Surrogate-model predictions

Pt2Ge(10-10)/InBi(001) / surrogate r2SCAN+rVV10 / work of separation: 1.7 J/m²
Pm-3m TmIn3(100) on I4/mmm Ba2ZrO4(001) / surrogate r2SCAN+rVV10 (remark: this method failed a lab check: work of separation) / work of separation: 0.85 J/m²
Ir(100)/cubic CdS(110) / surrogate r2SCAN+rVV10 (remark: this method failed a lab check: work of separation) / work of separation: 2.18 J/m²
Y3Ge4(001)/AlB2(10-11) / surrogate r2SCAN+rVV10 / work of separation: 1.76 J/m²
P-6m2 ZrTe(11-20) on R3c LiTaO3(11-20) / surrogate r2SCAN+rVV10 (remark: this method failed a lab check: work of separation) / work of separation: 1.32 J/m²
Fd-3m Bi2Ir2O7(111) on R-3m BaTiF6(11-20) / surrogate r2SCAN+rVV10 (remark: this method failed a lab check: work of separation) / work of separation: 0.91 J/m²
Fm-3m K2SiF6(110) on Fm-3m Mg2Ge(110) / surrogate r2SCAN+rVV10 / work of separation: 0.35 J/m²
TiW(110) [bcc (110)]/Cu2SiSe3(010) / surrogate r2SCAN+rVV10 (remark: this method failed a lab check: work of separation) / work of separation: 2.98 J/m²
IrO2(100)/Ti2C(110) / surrogate r2SCAN+rVV10 / work of separation: 6.86 J/m²
TbHg(110)/Nb3Si2(100) / surrogate r2SCAN+rVV10 / work of separation: 2.77 J/m²
Re(10-10)/PtSn(10-10) / surrogate r2SCAN+rVV10 / work of separation: 2.79 J/m²
cubic ZnS(110)/InPS4(100) / surrogate r2SCAN+rVV10 / work of separation: 0.31 J/m²
Ta(111)/Co2FeAl(100) / surrogate r2SCAN+rVV10 / work of separation: 4.83 J/m²
Pm-3m NbIr3(100) on I41/amd YSi2(103) / surrogate r2SCAN+rVV10 / work of separation: 5.39 J/m²
Ti4O5(001)/Ba2ZrO4(001) / surrogate r2SCAN+rVV10 (remark: this method failed a lab check: work of separation) / work of separation: 1.29 J/m²
TiSi2(001) [Cmcm]/NiAl(110) / surrogate r2SCAN+rVV10 / work of separation: 2.69 J/m²
R-3m CdCl2(0001) on P63/mmc InGaO3(10-12) / surrogate r2SCAN+rVV10 / work of separation: 0.27 J/m²
P6/mmm BaAg5(10-10) on R-3m Sr2NI(10-14) / surrogate r2SCAN+rVV10 (remark: this method failed a lab check: work of separation) / work of separation: 0.76 J/m²
VH2(111)/Ti5Si3(10-10) / surrogate r2SCAN+rVV10 / work of separation: 3.55 J/m²
Pm-3m MgAu(110) on Pm-3m LaSn3(100) / surrogate r2SCAN+rVV10 / work of separation: 1.54 J/m²
P63/mmc Pm(0001) on P-4m2 InGaSb2(112) [zincblende (110)] / surrogate r2SCAN+rVV10 (remark: this method failed a lab check: work of separation) / work of separation: 2.01 J/m²
tetragonal YSi2(001)/InGa3N4(010) [wurtzite (11-20)] / surrogate r2SCAN+rVV10 (remark: this method failed a lab check: work of separation) / work of separation: 1.99 J/m²
Fe(110) on YAlO3(100) (orthorhombic perovskite structure) / surrogate r2SCAN+rVV10 (remark: this method failed a lab check: a work of adhesion's change between two substrates) / work of separation: 1.75 J/m²
Sc(0001)/B-terminated MoB2(0001) / surrogate r2SCAN+rVV10 (remark: this method has passed no lab check, and failed one on pairs that react) / work of separation: 5.38 J/m²